| compound | symmetry | theory | optical permittivity ε_opt |
|---|---|---|---|
| cubic CdF₂ | Fm3̄m | ML-HSE06 | 2.54 |